Properties predicted by machine learning for real and hypothetical materials (not first-principles results)

With ML-r²SCAN, we obtain for the Gd<sub>2</sub>CrO<sub>5</sub>(100) surface [Pnma] an ionization energy of 4.53 eV.
With ML-r²SCAN, we obtain for Na2Li2Mn2P2S [I4mm] a bulk modulus of 42.2 GPa.
Calculations on 2L-LuTaSe<sub>4</sub> with ML-r2SCAN+rVV10 (remark: this method failed a lab check) yield a work of separation of 0.289 J/m².
With ML-r2SCAN+rVV10, we obtain for Ca2ZnAsN [P21/m] a mean electron effective mass of 0.93 m_e.
Calculations on In<sub>4</sub>SiS<sub>4</sub> [Pa-3] with ML-r²SCAN yield a mean linear thermal expansion at 300 K of 6.9 ppm/K.
With ML-HSE, we obtain for the Li<sub>Mg</sub> defect in MgAl<sub>2</sub>O<sub>4</sub> [Fd-3m] (remark: further charges may be stable) a transition level above valence band (0/-1) of 0.96 eV.
Calculations on the interface of ZnSe with In<sub>0.4375</sub>Al<sub>0.5</sub>Ga<sub>0.0625</sub>P, pseudomorphic on GaAs(001) with ML-HSE06 + spin-orbit coupling (remark: this method failed a lab check) yield a hole barrier from the first layer into the second of -0.17 eV.
With ML-r²SCAN, we obtain for Ca5CoIn2 [Pbam] a formation energy of -0.24 eV/atom.
Calculations on rhombohedral Bi<sub>2</sub>Te<sub>2</sub>S(0001)/cubic BAs(111)B with ML-r2SCAN+rVV10 with HSE06 band edges yield a valence offset (film less substrate) of -0.60 eV.
With ML-HSE, we obtain for GaIrV<sub>2</sub>O<sub>8</sub> [C2/m] an electronic permittivity of 4.97.
Calculations on Cs<sub>2</sub>Al<sub>2</sub>CdPbF<sub>12</sub> [Fm-3m] with ML-HSE yield an electronic permittivity of 2.24.
With ML-r²SCAN, we obtain for glassy Ga<sub>0.88</sub>Al<sub>0.08</sub>Ti<sub>0.04</sub>O<sub>1.52</sub> (remark: a learned potential made the glass) a formation energy of -2.35 eV/atom.
Calculations on Mg2Co3O8 [R3m] with ML-r²SCAN yield a shear modulus of 70 GPa.
With ML-r2SCAN+rVV10 with HSE06 band edges, we obtain for the O<sub>i</sub> defect in Be<sub>3</sub>ZnO<sub>4</sub> [C222<sub>1</sub>] (remark: further charges may be stable) a transition level above valence band (+1/0) of 0.90 eV.
With ML-r2SCAN on a learned potential's paths, we obtain for Ga vacancy (V<sub>Ga</sub>) diffusion in Ga<sub>4</sub>C<sub>3</sub> [R-3m] (ion charge: 3, path: the easiest) a migration barrier of 0.81 eV.
With ML-HSE06 + spin-orbit coupling, we obtain for Zn0.6875Cd0.3125S0.8125Se0.1875/MgS on Zn0.9375Cd0.0625S(001) (remark: this method failed a lab check) a hole barrier from the first layer into the second of 1.19 eV.
Calculations on the (101) surface of LiZn2AlO4 [I-42m] with ML-r²SCAN yield an ionization energy of 6.04 eV.
With ML-r²SCAN, we obtain for Mo<sub>3</sub>Sb<sub>7</sub> [Im-3m] a phonon-limited resistivity at 300 K of 278 μΩ cm.
Calculations on glassy SiAlBO<sub>x</sub>N<sub>y</sub> (Si:Al:B = 49:36:15, O:N = 36:64) with ML-r²SCAN (remark: a learned potential made the glass) yield a static dielectric constant of 8.0.
Calculations on the (100) surface of Tl2PdTe2S5 [C2/c] with ML-r2SCAN+rVV10 yield an ionization energy of 5.01 eV.
Calculations on the interface of AlGaAs (Al content 18.75%) with In<sub>0.0625</sub>Al<sub>0.4375</sub>Ga<sub>0.5</sub>As, pseudomorphic on GaAs(001) with ML-HSE06 + spin-orbit coupling (remark: this method failed a lab check) yield a hole barrier from the first layer into the second of 0.11 eV.
With ML-r2SCAN with HSE06's shift, we obtain for amorphous Y51Hf38La11 oxynitride with 40% N (remark: a learned potential made the glass; this method failed a lab check) an estimated Tauc gap of 3.34 eV.
With ML-r2SCAN with HSE06 band edges, we obtain for MgAu on c-BN(110) (remark: this method failed a lab check) an electron barrier of 2.05 eV.
With ML-HSE06 + spin-orbit coupling, we obtain for the interface of MgSSe (Se content 75%) with InGaP (In content 62.5%), pseudomorphic on In<sub>0.1875</sub>Al<sub>0.8125</sub>As(001) (remark: this method failed a lab check) an electron barrier from the first layer into the second of -0.54 eV.
With ML-HSE, we obtain for LiLa2YTa2O8F4 [P-1] an estimated band gap of 6.08 eV.
With ML-r2SCAN+rVV10, we obtain for amorphous Sb35Ge12S28Se25 (remark: a learned potential made the glass) a formation energy of -0.16 eV/atom.
Calculations on Zn2SnSiN4 [Pc] with ML-r2SCAN+rVV10 yield a hole mass of 1.39 m_e.
Calculations on P6/mmm LaZn5(10-10) on Pnma NiGe(011) with ML-r2SCAN+rVV10 (remark: this method failed a lab check) yield a work of separation of 2.62 J/m².
With ML-r2SCAN+rVV10, we obtain for the Au(111)–PdCoO<sub>2</sub>(01−11) interface (remark: this method failed a lab check) a work of separation of 1.55 J/m².
With ML-r2SCAN+rVV10, we obtain for glassy C–H (38 at.% C and 62 at.% H, mass density 1.698 g cm⁻³) (remark: a learned potential made the glass) a Young's modulus of 73 GPa.
With ML-HSE06 + spin-orbit coupling, we obtain for the interface of AlGaAs (Al content 43.75%) with MgSSe (Se content 18.75%), pseudomorphic on AlAs<sub>0.9375</sub>Sb<sub>0.0625</sub>(001) (remark: this method failed a lab check) an electron barrier from the first layer into the second of 0.06 eV.
Calculations on the interface of β-Ga<sub>2</sub>O<sub>3</sub> with β-(Al<sub>0.75</sub>In<sub>0.25</sub>)<sub>2</sub>O<sub>3</sub>, pseudomorphic on β-In<sub>0.25</sub>Ga<sub>1.75</sub>O<sub>3</sub>(−201) with an ML model of a dielectric-dependent hybrid + spin-orbit coupling (remark: this method failed a lab check) yield a hole barrier from the first layer into the second of 0.14 eV.